Estimates for ideal, clean interfaces

When thorium mononitride (111) covered by CaTi2O4 (010) is calculated with surrogate r2SCAN+rVV10, the work of separation is 2.5 J m⁻².